# Learned estimates of DFT results for possibly hypothetical materials (not simulated directly)

an ML model of a dielectric-dependent hybrid+SOC gives LaGa0.25In0.75O3/LaYO3 on SrTiO3(001) (remark: this method failed a lab check) an electron barrier from the first layer into the second of 1.67 eV.
an ML model of a dielectric-dependent hybrid+SOC gives the YInO₃/SrZr₀.₅Sn₀.₅O₃ interface on BaSn₀.₅Ti₀.₅O₃(001) (remark: this method failed a lab check) an electron barrier from the first layer into the second of 1.23 eV.
an ML model of a dielectric-dependent hybrid+SOC gives NaSbO3/SrZr0.75Ti0.25O3 on SrTiO3(001) (remark: this method failed a lab check) an electron barrier from the first layer into the second of 2.16 eV.
an ML model of a dielectric-dependent hybrid+SOC predicts that the β-Al₀.₅In₀.₅GaO₃/β-Al₁.₅In₀.₂₅Ga₀.₂₅O₃ interface on β-Ga₂O₃(001) (remark: this method failed a lab check) has an electron barrier from the first layer into the second of 0.91 eV.
an ML model of a dielectric-dependent hybrid+SOC gives Sr0.5Pb0.5Zr0.25Hf0.75O3/LaScO3 on BiScO3(001) (remark: this method failed a lab check) an electron barrier from the first layer into the second of 1.27 eV.
an ML model of a dielectric-dependent hybrid+SOC gives La0.5Bi0.5Sc0.75In0.25O3/K0.5Na0.5SbO3 on BaSnTe3(001) (remark: this method failed a lab check) an electron barrier from the first layer into the second of -3.07 eV.
an ML model of a dielectric-dependent hybrid+SOC gives the KTaO₃/NaNbO₃ interface on SrSnO₃(001) (remark: this method failed a lab check) an electron barrier from the first layer into the second of -0.40 eV.
an ML model of a dielectric-dependent hybrid+SOC gives the Ba₀.₅Sr₀.₅HfO₃/BiScO₃ interface on K₀.₅Ag₀.₅NbO₃(001) (remark: this method failed a lab check) an electron barrier from the first layer into the second of -1.07 eV.
an ML model of a dielectric-dependent hybrid+SOC gives the YScO₃/Ba₀.₅Sr₀.₅TiO₃ interface on NaNbO₃(001) (remark: this method failed a lab check) an electron barrier from the first layer into the second of -3.26 eV.
an ML model of a dielectric-dependent hybrid+SOC predicts that the KNbO₃/BiAl₀.₂₅Sc₀.₇₅O₃ interface on NdGaO₃(001) (remark: this method failed a lab check) has an electron barrier from the first layer into the second of 1.40 eV.
an ML model of a dielectric-dependent hybrid+SOC gives the β-(Al₀.₇₅Ga₀.₂₅)₂O₃/β-Ga₂O₃ interface on β-In₀.₂₅Ga₁.₇₅O₃(010) (remark: this method failed a lab check) an electron barrier from the first layer into the second of -1.40 eV.
an ML model of a dielectric-dependent hybrid+SOC gives the β-AlIn₀.₂₅Ga₀.₇₅O₃/β-Al₁.₅In₀.₂₅Ga₀.₂₅O₃ interface on β-Al₀.₂₅Ga₁.₇₅O₃(010) (remark: this method failed a lab check) an electron barrier from the first layer into the second of 0.36 eV.
an ML model of a dielectric-dependent hybrid+SOC predicts that the β-AlIn₀.₂₅Ga₀.₇₅O₃/β-Al₀.₅In₀.₅GaO₃ interface on β-Ga₂O₃(001) (remark: this method failed a lab check) has an electron barrier from the first layer into the second of -0.57 eV.
an ML model of a dielectric-dependent hybrid+SOC gives the Sr₀.₅Pb₀.₅SnO₃/SrSnO₃ interface on Ba₀.₅Pb₀.₅TiO₃(001) (remark: this method failed a lab check) an electron barrier from the first layer into the second of -0.11 eV.
an ML model of a dielectric-dependent hybrid+SOC predicts that the β-Al₀.₂₅In₀.₅Ga₁.₂₅O₃/β-Al₁.₅In₀.₂₅Ga₀.₂₅O₃ interface on β-AlGaO₃(010) (remark: this method failed a lab check) has an electron barrier from the first layer into the second of 1.39 eV.
an ML model of a dielectric-dependent hybrid+SOC predicts that the Ba₀.₅Sr₀.₅ZrO₃/PbHfO₃ interface on BaSn₀.₅Ti₀.₅O₃(001) (remark: this method failed a lab check) has an electron barrier from the first layer into the second of -0.99 eV.
an ML model of a dielectric-dependent hybrid+SOC gives the β-Al₀.₅In₀.₂₅Ga₁.₂₅O₃/β-Al₁.₂₅In₀.₂₅Ga₀.₅O₃ interface on β-In₀.₂₅Ga₁.₇₅O₃(−201) (remark: this method failed a lab check) an electron barrier from the first layer into the second of 0.46 eV.
an ML model of a dielectric-dependent hybrid+SOC gives BaTi0.5Ge0.5O3/NaSbO3 on CaTiO3(001) (remark: this method failed a lab check) an electron barrier from the first layer into the second of -1.70 eV.
an ML model of a dielectric-dependent hybrid+SOC predicts that the β-AlGaO₃/β-Al₀.₇₅In₀.₅Ga₀.₇₅O₃ interface on β-Al₀.₇₅Ga₁.₂₅O₃(010) (remark: this method failed a lab check) has an electron barrier from the first layer into the second of -1.28 eV.
an ML model of a dielectric-dependent hybrid+SOC predicts that the SrSnO₃/CaSnO₃ interface on La₀.₅Bi₀.₅In₀.₅Y₀.₅O₃(001) (remark: this method failed a lab check) has an electron barrier from the first layer into the second of 0.19 eV.
an ML model of a dielectric-dependent hybrid+SOC predicts that the LaScO₃/K₀.₅Na₀.₅Ta₀.₂₅Nb₀.₇₅O₃ interface on K₀.₅Na₀.₅Ta₀.₂₅Nb₀.₇₅O₃(001) (remark: this method failed a lab check) has an electron barrier from the first layer into the second of -3.10 eV.
an ML model of a dielectric-dependent hybrid+SOC predicts that the BiYO₃/PbHfO₃ interface on Ba₀.₅Ca₀.₅Hf₀.₅Ti₀.₅O₃(001) (remark: this method failed a lab check) has an electron barrier from the first layer into the second of -0.64 eV.
an ML model of a dielectric-dependent hybrid+SOC predicts that the β-AlGaO₃/β-(Al₀.₇₅In₀.₂₅)₂O₃ interface on β-Ga₂O₃(−201) (remark: this method failed a lab check) has an electron barrier from the first layer into the second of 0.17 eV.
an ML model of a dielectric-dependent hybrid+SOC gives β-Al0.75In0.25GaO3/β-Al1.25Ga0.75O3 on β-Ga2O3(001) (remark: this method failed a lab check) an electron barrier from the first layer into the second of 0.65 eV.
an ML model of a dielectric-dependent hybrid+SOC predicts that YGaO3/LaAlO3 on LaScO3(001) (remark: this method failed a lab check) has an electron barrier from the first layer into the second of -0.09 eV.
an ML model of a dielectric-dependent hybrid+SOC predicts that the K₀.₅Ag₀.₅NbO₃/LaAl₀.₂₅Sc₀.₇₅O₃ interface on SrTiO₃(001) (remark: this method failed a lab check) has an electron barrier from the first layer into the second of 3.30 eV.
an ML model of a dielectric-dependent hybrid+SOC gives the PbSnO₃/LaInO₃ interface on SrSnO₃(001) (remark: this method failed a lab check) an electron barrier from the first layer into the second of 1.44 eV.
an ML model of a dielectric-dependent hybrid+SOC predicts that the SrZr₀.₇₅Sn₀.₂₅O₃/AgTaO₃ interface on KNbO₃(001) (remark: this method failed a lab check) has an electron barrier from the first layer into the second of -2.05 eV.
an ML model of a dielectric-dependent hybrid+SOC gives the Sr₀.₅Pb₀.₅Hf₀.₇₅Sn₀.₂₅O₃/KTaO₃ interface on Ca₀.₅Pb₀.₅Zr₀.₅Hf₀.₅O₃(001) (remark: this method failed a lab check) an electron barrier from the first layer into the second of -1.37 eV.
an ML model of a dielectric-dependent hybrid+SOC gives β-Al1.5In0.5O3/β-Al0.75In0.25GaO3 on β-Al0.5Ga1.5O3(−201) (remark: this method failed a lab check) an electron barrier from the first layer into the second of -0.46 eV.
an ML model of a dielectric-dependent hybrid+SOC predicts that the PbHf₀.₅Ti₀.₅O₃/KNbO₃ interface on Sr₀.₅Pb₀.₅HfO₃(001) (remark: this method failed a lab check) has an electron barrier from the first layer into the second of -1.08 eV.
an ML model of a dielectric-dependent hybrid+SOC gives the PbTiO₃/Sr₀.₅Pb₀.₅Sn₀.₇₅Ti₀.₂₅O₃ interface on SrTiO₃(001) (remark: this method failed a lab check) an electron barrier from the first layer into the second of 1.18 eV.